At the ML-r²SCAN+rVV10 shifted to the HSE06 gap level, Sr6SeO5 (C2/m) shows a refractive index at 589 nm of 1.97.